Learned estimates of DFT results for known or invented materials (not calculations).

Q: What does ML-r²SCAN+rVV10 give for a-Te<sub>0.64</sub>Al<sub>0.31</sub>Ti<sub>0.05</sub>O<sub>1.845</sub> (remark: a learned potential made the glass)?
A: The formation energy is -1.8 eV/atom.

Task: estimate the ML-r2SCAN meta-GGA result for HfPt deposited on a-Al<sub>2</sub>O<sub>3</sub> (remark: a learned potential made the glass).
Answer: unrelaxed work of separation 3.0 J/m²

Q: What does an ML model of an optimally tuned hybrid with spin-orbit coupling give for ordered Sc<sub>0.75</sub>Al<sub>0.25</sub>N (space group I4/mmm, tetragonal)?
A: The predicted band gap is 1.4 eV.

Task: estimate the ML-r²SCAN+rVV10 result for a-Sn<sub>0.74</sub>In<sub>0.13</sub>Si<sub>0.13</sub>O<sub>1.935</sub> (remark: a learned potential made the glass).
Answer: density 6.1 g/cm³

Task: estimate the ML-r²SCAN with hybrid band edges result for an a-Ba<sub>0.9</sub>Ti<sub>0.1</sub>O<sub>1.1</sub>/4H-SiC stack (remark: a learned potential made the glass; this method failed a lab check).
Answer: electron barrier -0.4 eV

Q: What does ML-r2SCAN meta-GGA give for AlNaP<sub>2</sub>S<sub>6</sub> (space group P-31c, trigonal)?
A: The electronic permittivity by r2SCAN is 4.8.

Task: estimate the ML-HSE06 + SOC result for Al0.1875Ga0.8125As0.8125P0.1875/GaP0.6875Sb0.3125 on GaAs(001) (remark: this method failed a lab check).
Answer: electron barrier from the first layer into the second 0.1 eV

Q: What does ML-r²SCAN+rVV10 with HSE06 band edges give for PdSe(100) covered by BaHI(001)?
A: The valence offset (film less substrate) is -0.6 eV.

Q: What does ML-r2SCAN meta-GGA give for a (111)-oriented Ta<sub>2</sub>La<sub>3</sub>Ge<sub>7</sub> surface (space group Fdd2, orthorhombic)?
A: The adsorption energy of H by r2SCAN is -0.5 eV.

Task: estimate the ML-r²SCAN+rVV10 result for monolayer GaSe on Ag(110).
Answer: unrelaxed work of separation 0.5 J/m²

Task: estimate the ML-r2SCAN meta-GGA result for a (104)-oriented Zr<sub>3</sub>RhTi<sub>4</sub> surface (space group P4/mmm, tetragonal).
Answer: surface energy 1.8 J/m2

Q: What does ML-r²SCAN with HSE06 band edges give for an O self-interstitial in Y<sub>2</sub>O<sub>3</sub> (space group P-1, triclinic) (Δμ at the growth limit of lowest defect ΔH<sub>f</sub>) (remark: further charges may be stable)?
A: The formation energy with Fermi level in mid gap is 0.4 eV.

Task: estimate the ML-r²SCAN with HSE06 band edges result for Sr on the Ca site in ordered Sr<sub>0.6</sub>Ca<sub>0.4</sub>O (space group Aea2, orthorhombic) (Δμ at the growth limit of lowest defect ΔH<sub>f</sub>) (remark: further charges may be stable).
Answer: formation energy with Fermi level in mid gap 0.0 eV

Q: What does ML-r²SCAN with HSE06 band edges give for Mg on Al's site in Al2AsP (space group P-4m2) (remark: further charges may be stable)?
A: The transition level above valence band (0/-1) is 0.2 eV.

Q: What does ML-r²SCAN+rVV10 give for B2H3Na2O5As (space group P21/c)?
A: The electron effective mass is 1.4 m_e.

Task: estimate the ML-r²SCAN+rVV10 with HSE06 band edges result for a Sc self-interstitial in MnScSe<sub>2</sub> (space group R3m, rhombohedral) (remark: further charges may be stable).
Answer: transition level above valence band (+1/0) 1.1 eV

Q: What does ML-r²SCAN+rVV10 with HSE06 band edges give for a WC(10-10)/SrSi<sub>6</sub>N<sub>8</sub>(100) Schottky contact (remark: this method failed a lab check)?
A: The electron barrier is 1.8 eV.

Q: What does ML-r2SCAN meta-GGA give for V in Ir at 500 K?
A: The free energy of segregation to grain boundaries is -0.1 eV.

Task: estimate the ML-r²SCAN with HSE06's shift result for a-Ti<sub>0.5</sub>Ge<sub>0.36</sub>Al<sub>0.14</sub>O<sub>1.93</sub> (remark: a learned potential made the glass; this method failed a lab check).
Answer: predicted Tauc gap 4.3 eV

Q: What does ML-r2SCAN meta-GGA give for Mg<sub>2</sub>RuTaSr (space group I-4m2, tetragonal)?
A: The predicted band gap is 0.0 eV.

Q: What does ML-r²SCAN+rVV10 with HSE06 band edges give for a Zr substitutional on Si in GeSiS<sub>3</sub> (space group P2<sub>1</sub>/c, monoclinic) (Δμ at the growth limit of lowest defect ΔH<sub>f</sub>) (remark: further charges may be stable)?
A: The formation energy with Fermi level in mid gap is 1.1 eV.

Q: What does ML-r²SCAN+rVV10 give for a Pt(111)/C(111) (diamond type) stack (remark: this method failed a lab check)?
A: The work of separation is 2.1 J/m².

Task: estimate the ML-HSE06, on the structure from r²SCAN+U result for AlZnFeO<sub>4</sub> (space group Imma, orthorhombic).
Answer: electronic permittivity 3.9

Task: estimate the ML-r2SCAN meta-GGA result for Al4Zn2Si2PN7 (space group Pnma).
Answer: predicted band gap 3.3 eV